ML-r2SCAN+rVV10 predicts that a Cmcm CrB(010)/Pca2₁ TiO₂(100) junction (remark: this method failed a lab check) has an interfacial work of separation of 2.41 J m⁻².

ML-r2SCAN+rVV10 predicts that a P6₃/mmc Zr₂InN(0001)/P6̄m2 WC(112̄0) junction (remark: this method failed a lab check) has an interfacial work of separation of 5.04 J m⁻².

ML-r2SCAN+rVV10 gives P21/c Ca3WO6(010) on F-43m GaAs(110) (remark: this method failed a lab check) an interfacial work of separation of 1.20 J m⁻².

ML-r2SCAN+rVV10 gives a F4̄3m CdTe(111)B/I4̄2d AgScSe₂(110) junction (remark: this method failed a lab check) an interfacial work of separation of 0.61 J m⁻².

ML-r2SCAN+rVV10 predicts that a P4/nmm PbClF(001)/Pmn2₁ Cu₂ZnSiS₄(010) junction (remark: this method failed a lab check) has an interfacial work of separation of 0.36 J m⁻².

ML-r2SCAN+rVV10 gives a Cmce KO(010)/Ima2 Sr₂In₂O₅(100) junction (remark: this method failed a lab check) an interfacial work of separation of 1.16 J m⁻².

ML-r2SCAN+rVV10 predicts that a P4/nmm NdOCl(001)/Fm3̄m SrO(100) junction, lattice match 2 (remark: this method failed a lab check) has an interfacial work of separation of 0.30 J m⁻².

ML-r2SCAN+rVV10 predicts that a Fm3̄m TiN(100)/Fm3̄m NdSe(100) junction (remark: this method failed a lab check) has an interfacial work of separation of 0.94 J m⁻².

ML-r2SCAN+rVV10 predicts that a P3̄m1 Ac₂O₃(0001)/Fm3̄m Cu(100) junction, lattice match 3 (remark: this method failed a lab check) has an interfacial work of separation of 1.23 J m⁻².

ML-r2SCAN+rVV10 predicts that an Imm2 Cu₂GeTe₃(101)/Fdd2 Sr₃P₄(110) junction (remark: this method failed a lab check) has an interfacial work of separation of 0.95 J m⁻².

ML-r2SCAN+rVV10 predicts that a Cmcm ZrSi₂(010)/I4̄2d CuAlS₂(110) junction, lattice match 2 (remark: this method failed a lab check) has an interfacial work of separation of 1.72 J m⁻².

ML-r2SCAN+rVV10 predicts that a Fm3̄m LaTe(100)/R3̄m Bi₂Te₂Se(0001) junction (remark: this method failed a lab check) has an interfacial work of separation of 0.74 J m⁻².